# Surrogate-model predictions for known or invented materials

A neutral V_O center in monoclinic RhFe3Ni2O8 (C2/m) (O-rich) was studied in ML-r²SCAN, where its formation energy equals 3.70 eV.